Machine-learning estimates, not calculations

Calculations on I4/mcm Ni2B(211) on R-3 Mo3Te4(10-11) with ML-estimated r2SCAN+rVV10 yield a W_sep of 1.6 J m-2.
With ML-estimated r2SCAN+rVV10, we obtain for hexagonal Pt2Si3(0001) on top of tetragonal FePd(001) a W_sep of 4 J m-2.
With ML-estimated r2SCAN+rVV10, we obtain for VSi2(0001) covered by Rh(001) (remark: this method has passed no lab check, and failed one on pairs that react) a W_sep of 5.5 J m-2.
Calculations on trigonal Sm2O2S(0001) on top of cubic RuSi(100) with ML-estimated r2SCAN+rVV10 yield a W_sep of 1.7 J m-2.
With ML-estimated r2SCAN+rVV10, we obtain for trigonal IrGe4(0001) on top of hexagonal Zn(10-10) a W_sep of 1.9 J m-2.
With ML-estimated r2SCAN+rVV10, we obtain for GaN(11−20) covered by Os(0001) (remark: this method failed its lab check) a W_sep of 2.6 J m-2.
With ML-estimated r2SCAN+rVV10, we obtain for hexagonal Ru2B3(10-11) on top of orthorhombic PtSi(011) a W_sep of 3.1 J m-2.
Calculations on hexagonal Ru(10-10) on top of L12 CuAu3(100) with ML-estimated r2SCAN+rVV10 yield a W_sep of 3.9 J m-2.